| compound | space group | functional | remark | result |
|---|---|---|---|---|
| YSnH | P-6m2 | ML-r²SCAN | - | predicted band gap 0.00 eV |
| Ba2PtIn3 | Cm | ML-PBEsol | - | phonon-limited resistivity at 300 K 64 μΩ cm |
| In(101)/Ga2Te5(121) | - | ML-r2SCAN+rVV10 with HSE06 band edges | this method failed a lab check | electron barrier 0.65 eV |
| In0.3125Ga0.6875Sb/AlSb on InP(110) | - | ML-HSE06 with spin–orbit coupling | this method failed a lab check | electron barrier from the first layer into the second 0.18 eV |
| P63/mmc BaAgSb(10-10) on Pm-3m LaMg(100), fit 2 | - | ML-r2SCAN+rVV10 | this method failed a lab check | work of separation 1.41 J/m² |
| Hf3TaTi14N19 | I4/mmm | ML-r²SCAN | - | formation energy -1.86 eV/atom |
| Ca2MnInO5 | P21 | ML-HSE06, on the structure from r2SCAN+U | - | electronic permittivity 4.08 |
| Al3V2Ge3As3Au13 | Cm | ML-r²SCAN | - | plasma frequency 2.95 eV |
| Ba2V3MoPb2O14 | Cc | ML-r2SCANh | - | electronic permittivity 4.22 |
| rhombohedral Al2O3(0001) with a Pd4Se(001) overlayer | - | ML-r2SCAN+rVV10 | this method failed a lab check | work of separation 1.65 J/m² |
| WS2(0001)/Cd2GeAs4(100) junction | - | ML-r2SCAN+rVV10 with HSE06 band edges | - | valence offset (film less substrate) -0.48 eV |
| amorphous Al47Si38Sr15 oxide | - | ML-r²SCAN | a learned potential made the glass | formation energy -3.11 eV/atom |